Learned estimates of DFT results for known or invented materials (not first-principles results)

Rb2FeGeO4 (I-4) by ML-r2SCAN+U => effective mass of a hole (m*h) 10.3 m0
Li14V2O3N6 (P-3) by ML-r2SCAN meta-GGA => effective mass of a hole (m*h) 3.11 m0
La3Hf2O4N3 (Imm2) by ML-r2SCAN meta-GGA => effective mass of a hole (m*h) 1.11 m0
SrZn2O4 (P2_1/c) by ML-r2SCAN meta-GGA => effective mass of a hole (m*h) 5.8 m0
CrZrGeO6 (C2) by ML-r2SCAN+U => effective mass of a hole (m*h) 3.5 m0
Li7CdBi2Lu15O30 (R32) by ML-r2SCAN meta-GGA => effective mass of a hole (m*h) 2.38 m0
Li2CeMoF8 (P-1) by ML-r2SCAN+U => effective mass of a hole (m*h) 46 m0
Cu4BPb8I9O11 (R-3) by ML-r2SCAN+rVV10 => effective mass of a hole (m*h) 5.9 m0
Co(SO4)F (P-1) by ML-r2SCAN+U => effective mass of a hole (m*h) 5.2 m0
NaLaEuH6 (P3) by ML-r2SCAN meta-GGA => effective mass of a hole (m*h) 14.3 m0
Lu3AlO6 (R-3) by ML-r2SCAN meta-GGA => effective mass of a hole (m*h) 3.15 m0
SbB3O6 (P212121) by ML-r2SCAN meta-GGA => effective mass of a hole (m*h) 3.8 m0